These calculated values have been blurred a little, so none is exact

When interstitial H next to interstitial O in Hf0.5Zr0.5O2 in hafnia's polar orthorhombic form, with Hf and Zr in alternate (001) planes is calculated with approximate HSE06, the ε(+2/+1) referenced to the valence band edge is 0.98 eV. When Y replacing a Hf atom next to the O vacancy in polar orthorhombic HfO2 is calculated with approximate HSE06, the +2/+1 level, VBM-referenced is 0.61 eV. When the C_Si-C_Si pair in 3C-SiC is calculated with approximate HSE06, the Fermi-level-dependent binding energy at mid-gap is -0.08 eV. When N substituting for O next to N in place of one O atom in α-Al2O3 is calculated with approximate HSE06, the position of the -1/-2 level above the VBM is 3.65 eV. When the nearest-neighbour configuration of P at a site normally held by N and In at a site normally held by Ga in wurtzite GaN is calculated with approximate HSE06, the complex binding energy with E_F at the conduction band's bottom is -0.47 eV. When Ge in place of one In atom paired with a Sn_In substitution in bixbyite In2O3 is calculated with approximate HSE06, the binding energy for all-neutral constituents is -0.13 eV. When B substituting for Al paired with the O_N substitutional defect at nearest-neighbour distance in wurtzite AlN is calculated with approximate HSE06, the (0/-1) level measured from the valence band maximum is 5.43 eV. When a complex of Zn occupying one Si site and the Sn_Si substitutional defect at nearest-neighbour separation in diamond cubic Si is calculated with approximate HSE06, the thermodynamic 0/-1 level above the valence band is -0.06 eV.